Surrogate-model predictions for real and hypothetical materials (not simulated directly)

tetragonal ordered HfGe₀.₄Si₀.₆O₄ [I4̄, #82] by ML-r2SCAN → estimated VBM–CBM gap 5.4 eV